Al$_{34}$As$_{47}$Se$_{19}$ glass; ML-r2SCAN with HSE06's shift (remark: a learned potential made the glass; this method failed a lab check); predicted Tauc gap 1.85 eV
P6$_{3}$/mmc VP(10$\bar{1}$0) deposited on Pbcn CaB$_{2}$O$_{4}$(001); ML-r2SCAN+rVV10 (remark: this method failed a lab check); W$_{sep}$ 0.40 J/m^2
orthorhombic RbCuThS$_{3}$ (Cmcm); ML-r2SCAN; r2SCAN-calculated ε$_{inf}$ 5.03
amorphous Ge48Sb36Te16; ML-r2SCAN (remark: a learned potential made the glass); ε$_{s}$ 33.0
Li2Fe2Ru2O9 (P3c1), neutral O vacancy, O-rich; ML-r2SCAN+U; defect formation enthalpy ΔH$_{f}$ 2.66 eV
orthorhombic ordered Ta$_{0.5}$Nb$_{0.5}$O$_{2}$ (201) surface (Cmmm); ML-r2SCAN; work function Φ 3.87 eV
Y2Si2O7 (C2/m), Y on Si's site; ML-HSE06 (remark: further charges may be stable); transition level ε(+/0) measured from the VBM 0.39 eV
In0.3125Al0.6875As0.5625Sb0.4375/In0.8125Al0.1875As on InAs(110); ML-HSE06+SOC (remark: this method failed a lab check); band offset VBM(In$_{0.3125}$Al$_{0.6875}$As$_{0.5625}$Sb$_{0.4375}$) − VBM(In$_{0.8125}$Al$_{0.1875}$As) 0.17 eV